formula & symmetry & case & method & remark & result \\
\hline
a-TiHfTaOx (Ti:Hf:Ta = 66:24:10) & - & - & ML-r²SCAN+rVV10 & a learned potential made the glass & material density 5.83 g/cc \\
I4mm Pb2ZrTiO6(100) [perovskite (110)] on P4/nmm ThOTe(001) & - & - & ML-r²SCAN+rVV10 with HSE06 band edges & - & valence band discontinuity ΔEv (positive if higher in Pb2ZrTiO6) -1.29 eV \\
amorphous Sn0.8Nb0.2O2.1 on GaN & - & - & ML-r²SCAN with hybrid band edges & a learned potential made the glass; this method failed a lab check & conduction-edge offset (Sn0.8Nb0.2O2.1 relative to GaN) -0.56 eV \\
Cu3GaIn2Se6 & C2, No. 5 & magnesium replacing indium (Mg_In) & ML-r²SCAN with HSE06 band edges & further charges may be stable & acceptor level (-/0) above Ev 0.03 eV \\
film of Hf3Os on a-ZrO2 & - & - & ML-DFT (r2SCAN) & a learned potential made the glass & work of separation with slabs frozen at the interface geometry 4.15 J m⁻² \\
NpRb2S6Sc2 & C2/m, No. 12 & missing neptunium atom (v_Np) & ML-hybrid DFT (HSE06) & further charges may be stable & acceptor level (-/0) above Ev 1.20 eV \\
MnO6PtSr & P312, No. 149 & - & ML-DFT (r2SCAN) & without LO-TO splitting & highest optical phonon frequency at Γ 670 cm-1 \\
Ge0.1875Si0.8125/Ge on GaAs(001) & - & - & ML-HSE06 with spin–orbit coupling & this method failed a lab check & conduction band discontinuity ΔEc (positive if higher in Ge) 0.57 eV \\